Task: estimate the ML-HSE06 result for lead plutonium oxide (PbPuO4) (Pc).
Answer: hole mass 2.47 m_e

Task: estimate the ML-r2SCAN+U+rVV10 result for Pu$_2$FeCu$_4$Br$_{16}$Cl$_6$ (Fdd2).
Answer: hole mass 4.8 m_e

Q: What does ML-r2SCAN+rVV10 give for ZrPt$_7$Se$_{12}$S$_4$ (P1)?
A: The hole mass is 1.04 m_e.

Q: What does ML-r²SCAN give for Y(OH)S (P2$_1$/c)?
A: The hole mass is 1.00 m_e.

Q: What does ML-r2SCAN, averaged at 300 K, over all directions give for Ca$_2$TeF$_2$ (Fmm2)?
A: The mean hole mass is 0.67 mₑ.

Q: What does ML-r2SCAN+rVV10 give for LiLaYTiO5Cl (P4/nmm)?
A: The hole mass is 1.87 m_e.

Q: What does an ML model of a calculation of effective masses (r2SCAN on HSE06's structure, without spin-orbit coupling) give for In$_2$Ga$_2$Rh$_2$WO$_9$ (P6$_3$/mmc)?
A: The mean hole mass is 3.8 mₑ.

Q: What does ML-r2SCAN+rVV10 give for lithium vanadium ruthenium chloride (LiV2RuCl10) (P-1)?
A: The hole mass is 7.3 m_e.

Q: What does ML-r2SCAN+rVV10 give for NaAcSe$_2$ (R$\bar{3}$m)?
A: The hole mass is 1.43 m_e.

Task: estimate the ML-r2SCAN+rVV10 result for Sb$_2$Te$_3$ (P$\bar{1}$).
Answer: hole mass 0.40 m_e

Q: What does ML-r2SCAN+U give for RaTcOsO$_6$ (P2$_1$)?
A: The hole mass is 6.7 m_e.

Q: What does ML-r2SCAN+U give for CsMn(SO$_4$)$_2$ (C2/m)?
A: The hole mass is 7.7 m_e.

Task: estimate the ML-HSE06 with spin-orbit coupling where it matters, averaged at 300 K result for Ag2CdGeTe3Se (Cm).
Answer: mean hole mass in HSE06 0.40 mₑ

Task: estimate the ML-r²SCAN result for K$_2$OsO$_4$ (C2/m).
Answer: hole mass 13.2 m_e

Q: What does ML-r2SCAN+U+rVV10 give for La$_4$Zn$_{11}$Fe$_2$O$_{20}$ (P2$_1$)?
A: The hole mass is 4.7 m_e.

Task: estimate the ML-r2SCAN+rVV10 result for InPSe2S2 (P-4).
Answer: hole mass 0.95 m_e

Q: What does ML-r2SCAN+rVV10, averaged at 300 K give for ZrGaF$_7$ (Imma)?
A: The mean hole mass is 6.8 mₑ.

Q: What does ML-r²SCAN give for K$_4$Mn$_2$Si$_2$O$_9$ (Pnma)?
A: The hole mass is 13.7 m_e.

Task: estimate the ML-r2SCAN+rVV10 result for RbAcSe$_2$ (R$\bar{3}$m).
Answer: hole mass 1.39 m_e

Q: What does ML-r2SCAN+rVV10 give for RaGa$_3$HgBiSe$_2$O$_6$ (R3m)?
A: The hole mass is 2.08 m_e.

Q: What does ML-r²SCAN give for Ca$_2$O$_2$(SeO$_3$) (Cmcm)?
A: The hole mass is 2.36 m_e.

Task: estimate the ML-r²SCAN result for RbLi2(IO3)3 (P63/mmc).
Answer: hole mass 4.2 m_e

Task: estimate the ML-r2SCAN+rVV10 result for C7H7NO4S (P21/c).
Answer: hole mass 7.4 m_e

Q: What does ML-r²SCAN give for SrGe(AsO4)2 (C2/m)?
A: The hole mass is 2.23 m_e.